Machine-learning estimates, not calculations

At the estimated DFT-HSE06 level, As on N's site next to a vacancy of Al in wurtzite AlN (space group P63mc) shows a binding energy of the complex for (As$_{\mathrm{N}}$–V$_{\mathrm{Al}}$)$^{3-}$ from As$_{\mathrm{N}}^{0}$ + V$_{\mathrm{Al}}^{3-}$ (isolated defects minus complex) of 1.55 eV.

At the ML-estimated DFT-HSE06 level, the complex formed by a germanium-site vacancy and the nickel interstitial in quartz-type GeO$_2$ shows a binding energy of the complex for (V$_{\mathrm{Ge}}$–Ni$_{\mathrm{i}}$)$^{-}$ from V$_{\mathrm{Ge}}^{-}$ + Ni$_{\mathrm{i}}^{0}$ (isolated defects minus complex) of 4.03 eV.

According to estimated DFT-HSE06, the complex formed by a silver-for-zirconium substitution and a molybdenum-for-zirconium substitution in baddeleyite (ZrO$_2$) has a binding energy of the complex for (Ag$_{\mathrm{Zr}}$–Mo$_{\mathrm{Zr}}$)$^{0}$ from Ag$_{\mathrm{Zr}}^{2-}$ + Mo$_{\mathrm{Zr}}^{2+}$ (isolated defects minus complex) of 1.17 eV.

At the ML-estimated DFT-HSE06 level, the complex formed by a silver-for-zinc substitution and a calcium-for-zinc substitution in Ga1 In1 O4 Zn1 (space group P2/m, #10) (an ordered alloy) shows a binding energy of the complex for Fermi level in the middle of the gap (isolated defects minus complex) of 0.05 eV.

According to ML-estimated DFT-HSE06, interstitial Be next to interstitial K in β-Si3N4 (space group P63/m) has a binding energy of the complex for neutral pair from neutral constituents (isolated defects minus complex) of 1.23 eV.

According to surrogate DFT-HSE06, the complex formed by a magnesium-for-zinc substitution and the nickel interstitial in wurtzite ZnO has a binding energy of the complex for (Mg$_{\mathrm{Zn}}$–Ni$_{\mathrm{i}}$)$^{2+}$ from Mg$_{\mathrm{Zn}}^{0}$ + Ni$_{\mathrm{i}}^{2+}$ (isolated defects minus complex) of -0.02 eV.

At the ML-DFT-HSE06 level, the complex formed by substitutional gold and substitutional chlorine in diamond cubic Si (space group Fd$\bar{3}$m, #227) shows a binding energy of the complex for (Au$_{\mathrm{Si}}$–Cl$_{\mathrm{Si}}$)$^{0}$ from Au$_{\mathrm{Si}}^{-}$ + Cl$_{\mathrm{Si}}^{+}$ (isolated defects minus complex) of 2.42 eV.

At the surrogate DFT-HSE06 level, the complex formed by a beryllium-for-hafnium substitution and a carbon-for-silicon substitution in zircon-type HfSiO$_4$ shows a binding energy of the complex for Fermi level at the conduction band minimum (isolated defects minus complex) of -0.84 eV.

According to ML-estimated DFT-HSE06, the complex formed by a boron-for-scandium substitution and a fluorine-for-oxygen substitution in bixbyite Sc$_2$O$_3$ has a binding energy of the complex for (B$_{\mathrm{Sc}}$–F$_{\mathrm{O}}$)$^{-}$ from B$_{\mathrm{Sc}}^{-}$ + F$_{\mathrm{O}}^{0}$ (isolated defects minus complex) of 1.35 eV.

At the ML-estimated DFT-HSE06 level, the complex formed by a zinc-for-tin substitution and the fluorine interstitial in cassiterite (SnO$_2$) shows a binding energy of the complex for (Zn$_{\mathrm{Sn}}$–F$_{\mathrm{i}}$)$^{3-}$ from Zn$_{\mathrm{Sn}}^{2-}$ + F$_{\mathrm{i}}^{-}$ (isolated defects minus complex) of -0.62 eV.

According to ML-predicted DFT-HSE06, the complex formed by a hafnium-site vacancy and the oxygen self-interstitial in monoclinic HfO$_2$ (space group P2$_1$/c, #14) has a binding energy of the complex for (V$_{\mathrm{Hf}}$–O$_{\mathrm{i}}$)$^{+}$ from V$_{\mathrm{Hf}}^{0}$ + O$_{\mathrm{i}}^{+}$ (isolated defects minus complex) of 2.09 eV.

At the ML-DFT-HSE06 level, the complex formed by a selenium-for-oxygen substitution and the iron interstitial in theta-Al$_2$O$_3$ (space group C2/m, #12) shows a binding energy of the complex for (Se$_{\mathrm{O}}$–Fe$_{\mathrm{i}}$)$^{2+}$ from Se$_{\mathrm{O}}^{0}$ + Fe$_{\mathrm{i}}^{2+}$ (isolated defects minus complex) of 0.49 eV.

At the ML-estimated DFT-HSE06 level, the complex formed by an iodine-for-carbon substitution and a carbon-site vacancy in 4H-SiC shows a binding energy of the complex for Fermi level at the valence band maximum (isolated defects minus complex) of -1.15 eV.

According to ML-estimated DFT-HSE06, O on N's site next to interstitial Be in wurtzite GaN (space group P63mc) has a binding energy of the complex for (O$_{\mathrm{N}}$–Be$_{\mathrm{i}}$)$^{+}$ from O$_{\mathrm{N}}^{+}$ + Be$_{\mathrm{i}}^{2+}$ + 2 e⁻ (isolated defects minus complex) of 0.04 eV.

At the ML-predicted DFT-HSE06 level, a vacancy of Si next to interstitial K in α-quartz SiO2 (space group P3221) shows a binding energy of the complex for (V$_{\mathrm{Si}}$–K$_{\mathrm{i}}$)$^{0}$ from V$_{\mathrm{Si}}^{-}$ + K$_{\mathrm{i}}^{+}$ (isolated defects minus complex) of 3.41 eV.

At the ML-estimated DFT-HSE06 level, the complex formed by a strontium-for-gallium substitution and a titanium-for-gallium substitution in beta-Ga$_2$O$_3$ (space group C2/m, #12) shows a binding energy of the complex for (Sr$_{\mathrm{Ga}}$–Ti$_{\mathrm{Ga}}$)$^{+}$ from Sr$_{\mathrm{Ga}}^{0}$ + Ti$_{\mathrm{Ga}}^{+}$ (isolated defects minus complex) of 0.39 eV.

At the ML-predicted DFT-HSE06 level, Re on Ga's site next to a vacancy of Ga in zinc-blende GaSb (space group F-43m) shows a binding energy of the complex for Fermi level at the valence band maximum (isolated defects minus complex) of 0.63 eV.

According to ML-predicted DFT-HSE06, the complex formed by a zinc-for-indium substitution and the nickel interstitial in ZB InP has a binding energy of the complex for (Zn$_{\mathrm{In}}$–Ni$_{\mathrm{i}}$)$^{+}$ from Zn$_{\mathrm{In}}^{-}$ + Ni$_{\mathrm{i}}^{2+}$ (isolated defects minus complex) of 0.93 eV.

At the ML-DFT-HSE06 level, the complex formed by substitutional tellurium and the oxygen interstitial in diamond-cubic Ge (space group Fd$\bar{3}$m, #227) shows a binding energy of the complex for (Te$_{\mathrm{Ge}}$–O$_{\mathrm{i}}$)$^{2+}$ from Te$_{\mathrm{Ge}}^{2+}$ + O$_{\mathrm{i}}^{0}$ (isolated defects minus complex) of 0.11 eV.

According to estimated DFT-HSE06, the complex formed by a silver-for-lanthanum substitution and aluminum on the oxygen site in rhombohedral LaAlO$_3$ has a binding energy of the complex for Fermi level in the middle of the gap (isolated defects minus complex) of 2.67 eV.

At the surrogate DFT-HSE06 level, the complex formed by an arsenic-for-selenium substitution and an indium-for-zinc substitution in zinc-blende ZnSe (space group F$\bar{4}$3m, #216) shows a binding energy of the complex for Fermi level in the middle of the gap (isolated defects minus complex) of 0.7 eV.

At the ML-DFT-HSE06 level, the complex formed by a niobium-for-gallium substitution and the manganese interstitial in cubic GaAs shows a binding energy of the complex for (Nb$_{\mathrm{Ga}}$–Mn$_{\mathrm{i}}$)$^{2+}$ from Nb$_{\mathrm{Ga}}^{+}$ + Mn$_{\mathrm{i}}^{+}$ (isolated defects minus complex) of 0.2 eV.

At the ML-DFT-HSE06 level, the complex formed by a scandium-for-boron substitution and a strontium-for-boron substitution in hexagonal BN shows a binding energy of the complex for (Sc$_{\mathrm{B}}$–Sr$_{\mathrm{B}}$)$^{2+}$ from Sc$_{\mathrm{B}}^{+}$ + Sr$_{\mathrm{B}}^{+}$ (isolated defects minus complex) of 1.55 eV.

According to estimated DFT-HSE06, the complex formed by a barium-for-molybdenum substitution and a phosphorus-for-sulfur substitution in 2H-MoS$_2$ (space group P6$_3$/mmc, #194) has a binding energy of the complex for (Ba$_{\mathrm{Mo}}$–P$_{\mathrm{S}}$)$^{+}$ from Ba$_{\mathrm{Mo}}^{0}$ + P$_{\mathrm{S}}^{-}$ + 2 h⁺ (isolated defects minus complex) of 1.31 eV.